# Learned estimates of DFT results for materials that may not exist (not calculations)

When ScAs5O14 [#5] is calculated with ML-HSE06, the predicted energy band gap is 4.8 eV.
When La7Al6InGa2O24 [#1] (at 300 kelvin) is calculated with ML-r2SCAN, the isotopically pure κph is 4 W/(m K).
When ordered Cs2.5K2.5V2CuN8 [#1] is calculated with ML-r2SCAN, the bulk elastic modulus is 33 GPa.
We ran ML-r2SCAN on non-crystalline Se-Te-Ge (31 at.% Te and 27 at.% Ge, balance Se) (remark: a learned potential made the glass) and found that its static k value is 13.
We ran ML-r2SCAN with HSE06 band edges on antisite Pd on the Te sublattice in SrPdTeO6 [#149] (remark: further charges may be stable) and found that its (+/0) defect level above the top of the valence band is 0.8 eV.
When a MgEr/CdS(10-10) Schottky contact is calculated with ML-r2SCAN, the interface energy E_int is -2.7 J m⁻².
We ran ML-HSE06 on Sr2NH [#166] and found that its high-frequency dielectric constant ε∞ is 4.7.
When the LuTaO4 (11-1) surface [#13] is calculated with ML-r2SCAN, the ionization potential (IP) is 7.4 eV.